Values estimated by a neural network (not simulated directly):

ML-HSE06+SOC run on In₀.₇₅Ga₀.₂₅As₀.₃₁₂₅P₀.₆₈₇₅/GaAs heterojunction, coherently strained to (001)-oriented InAs₀.₆₈₇₅Sb₀.₃₁₂₅ (remark: this method failed a lab check) finished: conduction-band offset (GaAs minus In₀.₇₅Ga₀.₂₅As₀.₃₁₂₅P₀.₆₈₇₅) = -0.14 eV
ML-HSE06+SOC run on In₀.₁₈₇₅Al₀.₆₂₅Ga₀.₁₈₇₅As/In₀.₁₂₅Ga₀.₈₇₅As₀.₆₈₇₅Sb₀.₃₁₂₅ heterojunction, coherently strained to (001)-oriented InP (remark: this method failed a lab check) finished: conduction-band offset (In₀.₁₂₅Ga₀.₈₇₅As₀.₆₈₇₅Sb₀.₃₁₂₅ minus In₀.₁₈₇₅Al₀.₆₂₅Ga₀.₁₈₇₅As) = -0.47 eV
ML-HSE06+SOC run on In₀.₀₆₂₅Al₀.₉₃₇₅As₀.₂₅Sb₀.₇₅/In₀.₅₆₂₅Al₀.₄₃₇₅As heterojunction, coherently strained to (001)-oriented GaSb (remark: this method failed a lab check) finished: conduction-band offset (In₀.₅₆₂₅Al₀.₄₃₇₅As minus In₀.₀₆₂₅Al₀.₉₃₇₅As₀.₂₅Sb₀.₇₅) = -0.75 eV
ML-HSE06+SOC run on Al₀.₀₆₂₅Ga₀.₉₃₇₅As/In₀.₇₅Ga₀.₂₅P heterojunction, coherently strained to (001)-oriented Si (remark: this method failed a lab check) finished: conduction-band offset (In₀.₇₅Ga₀.₂₅P minus Al₀.₀₆₂₅Ga₀.₉₃₇₅As) = -0.16 eV
ML-HSE06+SOC run on In₀.₀₆₂₅Ga₀.₉₃₇₅As₀.₅₆₂₅Sb₀.₄₃₇₅/InAs₀.₈₁₂₅P₀.₁₈₇₅ heterojunction, coherently strained to (001)-oriented GaSb (remark: this method failed a lab check) finished: conduction-band offset (InAs₀.₈₁₂₅P₀.₁₈₇₅ minus In₀.₀₆₂₅Ga₀.₉₃₇₅As₀.₅₆₂₅Sb₀.₄₃₇₅) = -0.28 eV
ML-HSE06+SOC run on In₀.₁₂₅Ga₀.₈₇₅As₀.₈₇₅P₀.₁₂₅/Si₀.₉₀₆₂₅Sn₀.₀₉₃₇₅ heterojunction, coherently strained to (001)-oriented Ge (remark: this method failed a lab check) finished: conduction-band offset (Si₀.₉₀₆₂₅Sn₀.₀₉₃₇₅ minus In₀.₁₂₅Ga₀.₈₇₅As₀.₈₇₅P₀.₁₂₅) = -0.40 eV
ML-HSE06+SOC run on In₀.₁₂₅Al₀.₈₇₅As₀.₃₇₅P₀.₆₂₅/In₀.₀₆₂₅Al₀.₉₃₇₅As heterojunction, coherently strained to (001)-oriented In₀.₃₁₂₅Ga₀.₆₈₇₅As (remark: this method failed a lab check) finished: conduction-band offset (In₀.₀₆₂₅Al₀.₉₃₇₅As minus In₀.₁₂₅Al₀.₈₇₅As₀.₃₇₅P₀.₆₂₅) = 0.23 eV
ML-HSE06+SOC run on Al₀.₁₈₇₅Ga₀.₈₁₂₅As/MgS heterojunction, coherently strained to (001)-oriented AlAs (remark: this method failed a lab check) finished: conduction-band offset (MgS minus Al₀.₁₈₇₅Ga₀.₈₁₂₅As) = 0.39 eV
ML-HSE06+SOC run on MgSe₀.₆₈₇₅Te₀.₃₁₂₅/InAs₀.₆₂₅P₀.₁₈₇₅Sb₀.₁₈₇₅ heterojunction, coherently strained to (001)-oriented InAs (remark: this method failed a lab check) finished: conduction-band offset (InAs₀.₆₂₅P₀.₁₈₇₅Sb₀.₁₈₇₅ minus MgSe₀.₆₈₇₅Te₀.₃₁₂₅) = -1.30 eV
ML-HSE06+SOC run on GaAs₀.₀₆₂₅Sb₀.₉₃₇₅/Al₀.₃₇₅Ga₀.₆₂₅P₀.₉₃₇₅Sb₀.₀₆₂₅ heterojunction, coherently strained to (001)-oriented Al₀.₃₇₅Ga₀.₆₂₅As (remark: this method failed a lab check) finished: conduction-band offset (Al₀.₃₇₅Ga₀.₆₂₅P₀.₉₃₇₅Sb₀.₀₆₂₅ minus GaAs₀.₀₆₂₅Sb₀.₉₃₇₅) = -0.16 eV
ML-HSE06+SOC run on AlAs₀.₁₈₇₅Sb₀.₈₁₂₅/CdS₀.₆₂₅Te₀.₃₇₅ heterojunction, coherently strained to (001)-oriented In₀.₇₅Al₀.₂₅As (remark: this method failed a lab check) finished: conduction-band offset (CdS₀.₆₂₅Te₀.₃₇₅ minus AlAs₀.₁₈₇₅Sb₀.₈₁₂₅) = -0.99 eV
ML-HSE06+SOC run on InAs₀.₉₃₇₅P₀.₀₆₂₅/In₀.₅Al₀.₅As₀.₅Sb₀.₅ heterojunction, coherently strained to (001)-oriented GaAs₀.₁₂₅Sb₀.₈₇₅ (remark: this method failed a lab check) finished: conduction-band offset (In₀.₅Al₀.₅As₀.₅Sb₀.₅ minus InAs₀.₉₃₇₅P₀.₀₆₂₅) = 0.89 eV